Rough figures, taken from calculations and perturbed at random

Compound	System	Theory	Result
beta-Si3N4	C_Si substitutional defect adjacent to the Ti_Si substitutional defect	approximate HSE06	transition level above valence band (-1/-2) 3.93 eV
diamond cubic Si	nearest-neighbor pair of interstitial Ni and substitutional Se on the Si sublattice	approximate HSE06	transition level for +1/0 relative to the VBM 0.71 eV